crystal & space group & system & method & remark & result \\
\hline
CuAs$_2$P$_2$H$_8$PdO$_{12}$ & P1 & - & ML-DFT-r2SCAN & - & ΔH$_f$ -1.25 eV atom⁻¹ \\
Fm$\bar{3}$m YSe(100) on top of R3c BiAlO$_3$(11$\bar{2}$0) & - & - & ML-r2SCAN+rVV10 with HSE06 band edges & this method failed a lab check & electron injection barrier 0.42 eV \\
HfAlON glass (28.6 at.% Hf, 10 at.% Al, 39.9 at.% O and 21.5 at.% N) & - & - & ML-r2SCAN with HSE06's shift & a learned potential made the glass; this method failed a lab check & predicted Tauc gap 3.70 eV \\
Li$_3$ErAt$_6$ & C2/m & - & ML-DFT-r2SCAN & - & clamped-ion permittivity ε$_∞$ computed with the r2SCAN functional 4.54 \\
Rh$_5$Co$_6$Si(001) surface & Immm & - & ML-DFT-r2SCAN & - & r2SCAN-calculated hydrogen adsorption energy ΔE_H -0.57 eV \\
amorphous B49N51 at 2.426 g/cm³ & - & - & ML-r2SCAN+rVV10 & a learned potential made the glass & per-atom formation energy -0.98 eV atom⁻¹ \\
MnFeF$_5$ & P2$_1$/c & - & ML-r2SCAN+U+rVV10 and HSE06 & - & static relative permittivity 9.1 \\
Ti$_3$N$_2$(100) surface & C2/m & - & ML-DFT-r2SCAN & - & surface energy σ 1.90 J m-2 \\
β-Al$_{1.25}$In$_{0.5}$Ga$_{0.25}$O$_3$/β-Al$_{0.25}$In$_{0.25}$Ga$_{1.5}$O$_3$, (001) orientation, at the in-plane lattice constant of β-Al$_{0.25}$In$_{0.5}$Ga$_{1.25}$O$_3$ & - & - & an ML model of a dielectric-dependent hybrid+SOC & this method failed a lab check & conduction band discontinuity ΔE$_c$ (positive if higher in β-Al$_{0.25}$In$_{0.25}$Ga$_{1.5}$O$_3$) -0.46 eV \\
Ag8TeP8Se7 & P213 & - & ML-DFT-HSE06 & - & predicted energy gap 1.74 eV \\
Mg$_4$AuGa(102) surface & P4/mmm & - & ML-DFT-PBEsol & - & vacuum work function 3.79 eV \\
Ho3InS6 & P-1 & S migration by the vacancy mechanism, charge: -2, path: the easiest & ML-r2SCAN+rVV10 on a learned potential's paths & - & barrier height for migration 1.23 eV \\
Y$_3$ScO$_6$ & Ia$\bar{3}$ & - & ML-DFT-r2SCAN & - & elastic shear modulus 69 GPa \\
Y$_{0.5}$La$_{0.5}$InO$_3$/SrHfO$_3$, (001) orientation, at the in-plane lattice constant of KNbO$_3$ & - & - & an ML model of a dielectric-dependent hybrid+SOC & this method failed a lab check & conduction band discontinuity ΔE$_c$ (positive if higher in SrHfO$_3$) 0.81 eV \\
P6$_3$/mmc Ru(10$\bar{1}$0) on top of Pmn2$_1$ Te$_2$SO$_7$(010), coincidence cell 2 & - & - & ML-r2SCAN+rVV10 with HSE06 band edges & this method failed a lab check & electron injection barrier 1.18 eV \\
Y-Al-Sc-O glass (cation ratio Y:Al:Sc = 48:34:18) & - & - & ML-r2SCAN+rVV10 & a learned potential made the glass & ρ 4.34 g cm⁻³ \\